According to ML-r²SCAN, HfTi2AlN [P4/mmm, no. 123] has a heat of formation of -0.99 eV per atom. At the ML-r2SCAN+rVV10 level, amorphous Lu78Hf22 oxynitride with 10% N (remark: a learned potential made the glass) shows a ρ of 9.45 g/cm3. At the ML-r²SCAN level, a-Ga29Ti42Zr29 (remark: a learned potential made the glass; the modulus is about 15% above a fully relaxed glass's) shows a Young modulus of 102 GPa. At the ML-r2SCAN+rVV10 level, La(111) on PdSi(111) (MnP structure) (remark: this method failed a lab check) shows an interface separation energy of 3.16 J/m2.